Predictions of a model fitted to DFT

- 1L PtSe$_2$ supported on VS$_2$: ML-r²SCAN+rVV10 unrelaxed work of adhesion 0.31 J m⁻²
- 1L ZrS$_2$ supported on WSi$_2$(110): ML-r²SCAN+rVV10 unrelaxed work of adhesion 1.03 J m⁻²
- monolayer MoSe2 on PdBi2: ML-r²SCAN+rVV10 unrelaxed work of adhesion 0.36 J m⁻²
- monolayer ZrS3 on TiN(100): ML-r²SCAN+rVV10 unrelaxed work of adhesion 1.31 J m⁻²
- 1L SnO supported on Td-WTe$_2$: ML-r²SCAN+rVV10 unrelaxed work of adhesion 0.20 J m⁻²
- monolayer WSe2 on ZrC(100): ML-r²SCAN+rVV10 unrelaxed work of adhesion 0.49 J m⁻²
- 1L WSSe (Se side down) supported on ZrSiTe: ML-r²SCAN+rVV10 unrelaxed work of adhesion 0.29 J m⁻²
- monolayer Bi2Se3 on Nb2CS2: ML-r²SCAN+rVV10 unrelaxed work of adhesion 0.27 J m⁻²
- 1L WSSe (S side down) supported on RuAl(110): ML-r²SCAN+rVV10 unrelaxed work of adhesion 1.39 J m⁻²
- monolayer phosphorene on As(01-12): ML-r²SCAN+rVV10 unrelaxed work of adhesion 0.39 J m⁻²
- monolayer HfSe2 on Au(110): ML-r²SCAN+rVV10 unrelaxed work of adhesion 0.74 J m⁻²
- 1L ZrSe$_2$ supported on ZrC(100): ML-r²SCAN+rVV10 unrelaxed work of adhesion 0.80 J m⁻²
- 1L arsenene supported on ZrSiS: ML-r²SCAN+rVV10 unrelaxed work of adhesion 0.27 J m⁻²
- 1L ZrSe$_3$ supported on Sb(0001): ML-r²SCAN+rVV10 unrelaxed work of adhesion 0.36 J m⁻²
- 1L ZrNCl supported on Pt(111): ML-r²SCAN+rVV10 unrelaxed work of adhesion 0.40 J m⁻²
- monolayer ZrS3 on Cu(100): ML-r²SCAN+rVV10 unrelaxed work of adhesion 2.07 J m⁻²
- 1L InSe supported on W(111): ML-r²SCAN+rVV10 unrelaxed work of adhesion 4.38 J m⁻²
- 1L HfSe$_2$ supported on 1T-TaS$_2$: ML-r²SCAN+rVV10 unrelaxed work of adhesion 0.27 J m⁻²
- monolayer SnSe on Sc(10-10): ML-r²SCAN+rVV10 unrelaxed work of adhesion 4.34 J m⁻²
- monolayer SnO on Ti3C2Cl2: ML-r²SCAN+rVV10 unrelaxed work of adhesion 0.19 J m⁻²
- 1L Bi$_2$Se$_3$ supported on Pd(100): ML-r²SCAN+rVV10 unrelaxed work of adhesion 2.35 J m⁻²
- 1L arsenene supported on CuZn(110): ML-r²SCAN+rVV10 unrelaxed work of adhesion 0.86 J m⁻²
- 1L α-In$_2$Se$_3$ (tetrahedral In down) supported on CoSi$_2$(110): ML-r²SCAN+rVV10 unrelaxed work of adhesion 0.82 J m⁻²
- 1L MoSi$_2$N$_4$ supported on Td-MoTe$_2$: ML-r²SCAN+rVV10 unrelaxed work of adhesion 0.27 J m⁻²